These calculated values have been blurred a little, so none is exact

approximate HSE06 predicts that a B–As defect pair (B<sub>Si</sub>–As<sub>Si</sub>) in α-quartz silicon dioxide (remark: the host may rearrange around As_Si–B_Si(-2)) has a transition level ε(0/-2) measured from the VBM of 5.12 eV.

approximate HSE06 predicts that Ti on Hf's site next to interstitial O in HfO2 in Pca21 has a transition level ε(0/-2) measured from the VBM of 2.39 eV.